{"formula": "La2ScFeO6", "sg": "P21/c", "case": "Sc on La's site", "xc": "ML-DFT-HSE06", "remark": "further charges may be stable", "ε(1-/0) − Ev [eV]": 3.90}
{"formula": "GaP", "sg": "F-43m", "case": "Mg replacing Ga", "xc": "ML-DD-RSH-CAM", "remark": "further charges may be stable", "ε(1-/0) − Ev [eV]": 0.05}
{"formula": "AsO2Si", "sg": "R3m", "case": "O-site vacancy", "xc": "ML-DD-RSH-CAM", "remark": "further charges may be stable", "ε(1-/0) − Ev [eV]": 3.50}
{"formula": "brownmillerite Ba2In2O5", "case": "Ba-on-In antisite", "xc": "ML-r2SCAN with HSE06 band edges", "remark": "further charges may be stable", "ε(1-/0) − Ev [eV]": 0.70}
{"formula": "stannite CuGaS4Zn2", "case": "Cr replacing Zn", "xc": "ML-r2SCAN with HSE06 band edges", "remark": "further charges may be stable", "ε(1-/0) − Ev [eV]": 2.16}
{"formula": "Ba6MgP16Si5Ti3Zn", "sg": "P1", "case": "Si-site vacancy", "xc": "ML-r2SCAN with HSE06 band edges", "remark": "further charges may be stable", "ε(1-/0) − Ev [eV]": 1.06}
{"formula": "CuKS", "sg": "Pnma", "case": "N replacing S", "xc": "ML-DFT-HSE06", "remark": "further charges may be stable", "ε(1-/0) − Ev [eV]": 1.94}
{"formula": "LiY6Al3S14", "sg": "P3", "case": "Y vacancy", "xc": "ML-DFT-HSE06", "remark": "further charges may be stable", "ε(1-/0) − Ev [eV]": 0.92}
{"formula": "SiSe3", "sg": "P-421m", "case": "Br on Se's site", "xc": "ML-DFT-HSE06", "remark": "further charges may be stable", "ε(1-/0) − Ev [eV]": 1.43}
{"formula": "Ag2CuO4Se", "sg": "P2_1/m", "case": "Ag-site vacancy", "xc": "ML-r2SCAN+rVV10 with HSE06 band edges", "remark": "further charges may be stable", "ε(1-/0) − Ev [eV]": 0.48}
{"formula": "BaCuScSeTe2", "sg": "Cmcm", "case": "K replacing Ba", "xc": "ML-DFT-HSE06", "remark": "further charges may be stable", "ε(1-/0) − Ev [eV]": 0.00}
{"formula": "Ge2SeTe", "sg": "R3m", "case": "Al replacing Ge", "xc": "ML-r2SCAN+rVV10 with HSE06 band edges", "remark": "further charges may be stable", "ε(1-/0) − Ev [eV]": 0.04}
{"formula": "BaLa2ZnO5", "sg": "I4/mcm", "case": "N on O's site", "xc": "ML-DD-RSH-CAM", "remark": "further charges may be stable", "ε(1-/0) − Ev [eV]": 2.65}
{"formula": "Zn2HfO4", "sg": "C2/m", "case": "N on O's site", "xc": "ML-DFT-HSE06", "remark": "further charges may be stable", "ε(1-/0) − Ev [eV]": 1.79}
{"formula": "MgTe8Zn7", "sg": "F-43m", "case": "Zn-on-Te antisite", "xc": "ML-DFT-HSE06", "remark": "further charges may be stable", "ε(1-/0) − Ev [eV]": 1.57}
{"formula": "Cu6S8Se4Sn3Zn3", "sg": "Cm", "case": "Y replacing Sn", "xc": "ML-r2SCAN with HSE06 band edges", "remark": "further charges may be stable", "ε(1-/0) − Ev [eV]": 0.02}
{"formula": "MoS4W", "sg": "P-6m2", "case": "Cr replacing W", "xc": "ML-r2SCAN+rVV10 with HSE06 band edges", "remark": "further charges may be stable", "ε(1-/0) − Ev [eV]": 0.70}
{"formula": "In2Se5", "sg": "R3", "case": "Se-site vacancy", "xc": "ML-r2SCAN+rVV10 with HSE06 band edges", "remark": "further charges may be stable", "ε(1-/0) − Ev [eV]": 1.35}
{"formula": "AsSe2", "sg": "C2", "case": "Se vacancy", "xc": "ML-r2SCAN with HSE06 band edges", "remark": "further charges may be stable", "ε(1-/0) − Ev [eV]": 1.37}
{"formula": "DyNbO4", "sg": "P2/c", "case": "Dy vacancy", "xc": "ML-DFT-HSE06", "remark": "further charges may be stable; 4f levels left out", "ε(1-/0) − Ev [eV]": 1.43}
{"formula": "Cu3SbSe3", "sg": "Pnma", "case": "Sb self-interstitial", "xc": "ML-DFT-HSE06", "remark": "further charges may be stable", "ε(1-/0) − Ev [eV]": 0.68}
{"formula": "AsSbSnZn", "sg": "Cc", "case": "Li replacing Zn", "xc": "ML-DD-RSH-CAM", "remark": "further charges may be stable", "ε(1-/0) − Ev [eV]": 0.00}
{"formula": "MgP2Si", "sg": "Pna2_1", "case": "C replacing P", "xc": "ML-r2SCAN with HSE06 band edges", "remark": "further charges may be stable", "ε(1-/0) − Ev [eV]": 0.35}
{"formula": "Hf7ZrO16", "sg": "P-1", "case": "Co on Hf's site", "xc": "ML-DFT-HSE06", "remark": "further charges may be stable", "ε(1-/0) − Ev [eV]": 0.81}